These calculated values have been blurred a little, so none is exact.

The segregation energy from the bulk for B substituting for Si in plane 5 (site 8, 4 Si neighbors) at the a-Ti0.50Si0.50/Si interface, wide sample 1, according to approximate HSE06 + spin-orbit coupling, is about -0.59 eV.
The approximate r2SCAN (Ansatz, on VASP's structure, k points: 4) number for the segregation energy from the bulk of the indium impurity in a cavity of the amorphous Ti0.50Ge0.50 overlayer at its contact with the germanium substrate (site 3, neighbouring 2 Ti and 8 Ge, sample 2) is -0.08 eV.
Going by approximate r2SCAN (VASP, relaxed), the segregation energy from the bulk for B for Si in plane 4 (site 1, with 4 Si as neighbours) at a contact of amorphous Zr0.50Si0.50 on Si, sample 3 should be -0.43 eV.
For the segregation energy from the bulk for interstitial C in the amorphous film of an a-Ti0.33(Si,Ge)0.67/Si0.5Ge0.5 contact (site 2, coordinated by 1 Ti, sample 4), the approximate HSE06 + spin-orbit coupling value is about -0.74 eV.
The approximate HSE06 + spin-orbit coupling functional places the segregation energy from the bulk for the sulfur dopant occupying germanium site 9, surrounded by 5 Ti, 1 Ge and 2 Si, in the film of an a-Ti0.50(Si,Ge)0.50-on-Si0.5Ge0.5 contact (sample 4) at about -2.29 eV.
System: substitutional In on Si site 4 of plane 2, with 4 Si nearest neighbors, in sample 24 of an amorphous Ti0.50Si0.50 contact to Si; functional: approximate r2SCAN (VASP, relaxed); segregation energy from the bulk: about -0.6 eV.
If approximate HSE06 + spin-orbit coupling is used for sample 3 of the Si0.5Ge0.5/amorphous Ti0.62(Si,Ge)0.38 junction with Si replaced by Al at site 1 of plane 1 (neighbour shell of 3 Ti, 2 Ge and 1 Si), the resulting segregation energy from the bulk is about -0.9 eV.
Question: For sample 2 of the Si0.5Ge0.5/amorphous Ti0.62(Si,Ge)0.38 junction with Si replaced by Sb at site 3 of plane 2 (neighbour shell of 1 Ti, 2 Ge and 2 Si), what is the segregation energy from the bulk in approximate HSE06 + spin-orbit coupling? Answer: about -1.5 eV.
With the approximate r2SCAN (VASP, relaxed, cells: 2) functional, the segregation energy from the bulk for substitutional P on Si site 3 of plane 3, with 4 Si nearest neighbors, in sample 2 of an amorphous Co0.50Si0.50 contact to Si works out to -0.85 eV.
Checked the approximate r2SCAN (VASP, relaxed) segregation energy from the bulk for arsenic replacing silicon at site 4 (surrounded by 3 Ti and 3 Si) in atomic plane 2 of sample 17 of an amorphous Ti0.50Si0.50 contact on silicon and got about -0.6 eV.
